- PdSn₄ in contact with GaN (101̄0): ML-DFT-r2SCAN interfacial energy γ 1.3 J/m^2
- glassy GeAsSe (atomic ratio Ge:As:Se = 41:26:33): ML-DFT-r2SCAN (remark: a learned potential made the glass) dielectric constant κ (static) 19